## BaFrF3 (#161)
ML-TASK results
predicted band gap E_g: 7.53 eV

## Al2La8Si (#12), (010) surface
ML-r2SCAN results
specific surface energy: 0.85 J/m²

## ordered Ba0.5Sr0.5ZrAs2O8 (#1)
ML-HSE06 results
predicted band gap E_g: 6.04 eV

## Mg7Ni2Ga2 (C2/m), (113) surface
ML-r2SCAN results
WF: 3.87 eV

## Ca2SiO4 (#227), (110) surface, from the bulk band edges
ML-HSE06 results
ionization potential (IP): 5.27 eV

## Zn8Li3 (#2), (1-10) surface
ML-r2SCAN results
WF: 3.74 eV

## ordered Sr0.5Ca1.5Sn (#40)
ML-r2SCAN results
shear modulus of elasticity: 21.6 GPa

## Ca3BN3(110) covered by NiAl(110)
ML-r²SCAN+rVV10 with HSE06 band edges results
remark: this method failed a lab check
n-type Schottky barrier: 0.34 eV

## IrPdBa2O6 (#12)
ML-r2SCAN results
static ε_r: 18.8

## TaMgPrCaO6 (#7)
ML-r2SCAN results
static ε_r: 21.5

## RbSiAgTeSe2 (#166), v_Ag^{0}, Ag-rich conditions
ML-r2SCAN results
formation enthalpy: 0.40 eV

## Mg3Fe14Sc2 (#166)
ML-r2SCAN results
intraband plasma frequency: 3.35 eV